Machine-learning estimates for real and hypothetical materials (not simulated directly):

K2NiCr2O8·2H2O (P-1, no. 2) by ML-r2SCAN+U → estimated band gap 2.79 eV
SrRh2Bi2 (P4/nmm, no. 129) by ML-PBEsol → resistivity at 300 K 53 μΩ cm
Pb6SiO8(10-10) surface (P6_3mc, no. 186), from the bulk band edges by ML-HSE06 → ionization potential 5.71 eV
V3O3(NbO4)2 (P2_1/c, no. 14) by ML-r2SCAN+U → formation energy -2.67 eV per atom